ML-r2SCANh predicts that Na5YW4O16 (I41/a, #88) has an electronic permittivity of 2.91.